- BaMo₂F₈ [Immm]: ML-r2SCAN+U (remark: without LO-TO splitting) maximum zone-center phonon frequency (no LO-TO splitting) 567 cm^-1
- GdPd₂As₂ [P4/nmm]: ML-DFT-r2SCAN (remark: without LO-TO splitting) maximum zone-center phonon frequency (no LO-TO splitting) 237 cm^-1
- Ba4SnSb4 [P42/nmc]: ML-r2SCAN+rVV10 (remark: without LO-TO splitting) maximum zone-center phonon frequency (no LO-TO splitting) 171 cm^-1
- arsenic pentoxide [Pnma]: ML-r2SCAN+rVV10 (remark: without LO-TO splitting) maximum zone-center phonon frequency (no LO-TO splitting) 1012 cm^-1
- BaGaAs [Pnma]: ML-r2SCAN+rVV10 (remark: without LO-TO splitting) maximum zone-center phonon frequency (no LO-TO splitting) 221 cm^-1
- Zr₅Rh₄Pd [Cmc2₁]: ML-DFT-r2SCAN (remark: without LO-TO splitting) maximum zone-center phonon frequency (no LO-TO splitting) 228 cm^-1
- AgAuBrCl [Cc]: ML-HSEsol (remark: without LO-TO splitting) maximum zone-center phonon frequency (no LO-TO splitting) 297 cm^-1
- MgCdIn₄O₁₂ [P1]: ML-r2SCAN+U (remark: without LO-TO splitting) maximum zone-center phonon frequency (no LO-TO splitting) 956 cm^-1